Machine-learned estimates follow: all values approximate what the named method would give, and none is a calculation or measurement. Some random noise has been added.

At the surrogate HSE06 level, the neutral binding energy (referenced to the two isolated neutral defects, positive if pairing is favoured) for θ-Al2O3 containing an extra Li atom between lattice sites and one H atom in place of a host O atom as nearest neighbours is about 2.2 eV.
Applied to a dopant-vacancy complex of composition ZnAl3V in silicon, surrogate HSE06 gives the total complex binding energy (summed formation energies of the neutral constituents minus that of the neutral cluster) as 5.2 eV.
Applied to the Cu_i defect next to one F atom in an interstitial position in Ge, surrogate HSE06 gives the neutral-pair binding energy as 0.84 eV.
According to surrogate r2SCAN, the relaxed adhesion energy (work per area to split the interface, minimized over which surface keeps the impurity) for Nb(110)/Ta-ended tungsten carbide-type TaN(0001) with Al at an areal density of 3.1 nm^-2 between film and substrate (remark: not checked against measurements) equals about 3.68 J/m2.
When a layer of V(110) on a substrate of bixbyite-type Y2O3(110) with Zr at an areal density of 2.5 nm^-2 sandwiched between them (remark: this method failed a lab check: a work of adhesion's change between two substrates) is treated with surrogate r2SCAN+rVV10, the work of separation after relaxation is about 2.03 J/m2.
For Al on a host lattice site at an interface site in the ZrGe/Ge(001) stack (remark: an idealized interface), surrogate r2SCAN gives the dopant segregation energy (best interface site relative to the semiconductor interior, negative if the interface is preferred) as -0.50 eV.
Within surrogate HSE06, the complex binding energy (sum of the two neutral formation energies minus that of the neutral pair) for the Pt_i defect immediately neighbouring the Sb-on-S substitution in zinc-blende ZnS comes to 2.4 eV.
When Cu2O (Pn-3m) containing one Na atom in an interstitial position and the Pd_i defect as nearest neighbours is treated with surrogate HSE06, the binding energy (neutral pair relative to its separate neutral parts, positive if bound) is about 1.2 eV.
[surrogate r2SCAN] The interfacial work of separation (both surfaces relaxed, impurity retained by the one that binds it more strongly) for Sn(100) on TaC(001) (rock salt structure) with 10.1 P atoms per square nanometre trapped beneath the film (remark: not checked against measurements) is 0.4 J/m².
The value we adopt for the surrogate HSE06 capture energy (drop in energy on adding one neutral interstitial to the neutral cluster) of Si (Fd-3m) containing the Pt interstitial attached to a vacant site bordered by one Se in substitutional positions is about 4.58 eV.
In the surrogate r2SCAN description of W(110) on V-ended A15-type V3Si(001) with 0.92 ML of H where the two meet (remark: not checked against measurements), the relaxed work of separation (impurity left on the energetically preferred surface) is about 2.8 J/m2.
In the surrogate r2SCAN description of V(110) in contact with Hf-ended SrHfO3(101) (orthorhombic perovskite structure) across an interface containing F at a coverage of 0.81 ML (remark: not checked against measurements), the relaxed interfacial work of separation is about 0.5 J/m².
Within surrogate HSE06, the pair dissociation energy (energy needed to split the neutral pair into isolated neutral defects) for the Bi_Ge substitutional defect as a nearest neighbour of an extra Zr atom between lattice sites in SiGe, ordered as zinc blende (the real alloy is random) comes to about 0.6 eV.
If surrogate HSE06 is used for O at a site normally held by Ge paired with Cr at a site normally held by Ge at nearest-neighbour distance in germanium, the resulting pair binding energy (energy of the isolated neutral defects minus that of the neutral pair) is 1.93 eV.
In the surrogate r2SCAN+rVV10 description of Au(111) bonded to NbN(001) (rock salt structure) with 8.4 atoms/nm² of S in between (remark: this method has passed no lab check, and failed one on pairs that react), the interfacial work of separation (both surfaces relaxed, impurity retained by the one that binds it more strongly) is 0.5 J/m².
For a system consisting of the Ag(111)/W5Si3-type Mo5Si3(101) boundary decorated with an amount of Mg equivalent to 0.20 ML (remark: this method has passed no lab check, and failed one on pairs that react), the surrogate r2SCAN+rVV10 relaxed separation work (lower of the values for leaving the impurity on the film or on the substrate) is about 2.4 J/m2.
The surrogate HSE06 data give the trap binding energy (last interstitial only, all species neutral, positive if trapped) for a single O interstitial trapped by a vacancy decorated with one Sn on adjacent substitutional sites in germanium as about 1.5 eV.
